A fitted model's guesses for known or invented materials:

TiGa (I41/amd), (112) surface | ML-r2SCAN meta-GGA | meta-GGA (r2SCAN) adsorption energy for *N -2.0 eV
Ca2BiCrO6 (P21/c) | ML-r2SCAN meta-GGA | ε_∞ (r2SCAN) 5.9